Estimates for ideal, clean interfaces

Ni(110) [Fm-3m] covered by Cu3Al(100) [Pmmn]
functional: surrogate r2SCAN+rVV10
interface separation energy: 3.65 J/m²